None of the values below was calculated or measured; each is a machine-learned estimate of what the named method would yield. Some random noise has been added.

Applied to the vacancy-centred C3GaV cluster in Si (Fd-3m), surrogate HSE06 gives the total binding energy (neutral cluster relative to all its separate neutral parts, positive if bound) as 3.0 eV.
If you need the binding energy for a single W atom replacing Ge adjacent to the Zr_i defect in SiGe, ordered as zinc blende (the real alloy is random) (remark: all defects neutral), surrogate HSE06 gives 1.8 eV.
The value we adopt for the surrogate HSE06 neutral-pair binding energy (positive when the pair is more stable than its separate neutral parts) of a single C interstitial and the O_Si substitutional defect in adjacent positions in the SiGe, ordered as zinc blende (the real alloy is random) lattice is 2.74 eV.
Note that the surrogate HSE06 binding energy (separated minus paired, all defects neutral) for Si at a site normally held by Ge and the O_Ge substitutional defect on neighbouring sites in germanium is about 0.75 eV.
Turning to a pair of adjacent defects in SiGe, ordered as zinc blende (the real alloy is random) comprising a vacant Ge site and a single Ca atom replacing Si, the surrogate HSE06 defect binding energy (pair and separate parts all uncharged, positive means bound) amounts to 2.68 eV.
We report the surrogate HSE06 trap binding energy (last interstitial only, all species neutral, positive if trapped) for S at an interstitial site trapped by a complex of one vacancy and three Ga on adjoining lattice sites in silicon as 5.8 eV.
Surrogate HSE06 | the first-neighbour pair formed by a single Cr interstitial and an interstitial C atom in Si | neutral binding energy (referenced to the two isolated neutral defects, positive if pairing is favoured) | 1.2 eV
Evaluating the neutral binding energy (referenced to the two isolated neutral defects, positive if pairing is favoured) for the nearest-neighbour pair of the S_Ge substitutional defect and the Al_i defect in SiGe with surrogate HSE06 gives about 2.7 eV.
For SiGe with the Cd_Si substitutional defect sitting right next to a single B interstitial, surrogate HSE06 gives the binding energy (drop in energy from two distant neutral defects to one neutral pair) as about 1.3 eV.
We report the surrogate HSE06 incremental interstitial binding energy for germanium containing a single Mn interstitial attached to a vacancy with two P on neighbouring lattice sites (remark: all defects neutral) as 4.4 eV.
System: a single Cr interstitial attached to a vacancy decorated with two Si on adjacent substitutional sites in germanium; functional: surrogate HSE06; trap binding energy (last interstitial only, all species neutral, positive if trapped): 3.3 eV.
The table lists the surrogate HSE06 pair binding strength (energy by which the neutral pair lies below its separate neutral constituents) for the nearest-neighbour pair of substitutional Zn on the Si site and a substitutional Ge atom in Si (Fd-3m) as 0.24 eV.
Within surrogate HSE06, the binding energy of the added interstitial for a complex of one vacancy and four Ge on adjoining lattice sites in silicon with Al at an interstitial site attached (remark: all defects neutral) comes to 5.97 eV.
